## Na2BeO2 (I-42d)
ML-r²SCAN, with HSE06's ε∞ results
static dielectric constant: 7.1

## Nb2O5 (C2)
ML-r²SCAN+rVV10 results
static dielectric constant: 39.6

## La₄Ga₇ClO₁₆ (No. 147)
ML-DFT-r2SCAN results
static dielectric constant: 24.8

## Rb₂CuAs (No. 63)
ML-r²SCAN and r²SCAN+rVV10 results
static dielectric constant: 10.2

## tristrontium uranate (No. 148)
ML-DFT-HSE06 results
static dielectric constant: 10.2

## HfH₃NH₃AsO₂·H₂O (No. 4)
ML-r²SCAN and r²SCAN+rVV10 results
static dielectric constant: 7.1

## BaSrReN₃ (No. 194)
ML-DFT-r2SCAN results
static dielectric constant: 12.8

## Sr₂MgCu₃O₆ (No. 49)
ML-PBEsol+U results
static dielectric constant: 14.1

## perovskite Mn₂FeSbO₆
ML-r²SCAN+U and HSE06 results
static dielectric constant: 25.8

## RbPrSe₂ (No. 166)
ML-r²SCAN and r²SCAN+rVV10 results
static dielectric constant: 11.9

## Mg₃Sc₄O₉ (No. 35)
ML-r²SCAN+rVV10 results
static dielectric constant: 20.0

## KTaB2O6 (Pna21)
ML-DFT-r2SCAN results
static dielectric constant: 11.6

## In₃Be₂Br₉ (No. 36)
ML-r²SCAN+U+rVV10 and HSE06 results
static dielectric constant: 14.4

## KThAsSe (Pbcn)
ML-DFT-r2SCAN results
static dielectric constant: 16.2

## BaMgFeTe₃ (No. 63)
ML-r²SCAN+rVV10 and PBEsol+U results
static dielectric constant: 19.7

## CaTl3Pb3Cl11 (Cc)
ML-PBEsol+U results
static dielectric constant: 21.5